According to ML-r²SCAN+rVV10, amorphous Ba42Sb30Te28 (remark: a learned potential made the glass) has a Young's modulus of 29 GPa.
According to ML-r²SCAN+rVV10, glassy Ga24Ge9Se67 (at.%) (remark: a learned potential made the glass) has a Young's modulus of 24 GPa.